Estimated by a model fitted to DFT

- bulk 2H-MoS2, first-neighbour pair formed by the Cu interstitial and Sn substituting for Mo: ML-predicted HSE06 pair binding energy for a Fermi level at the valence band's top 0.37 eV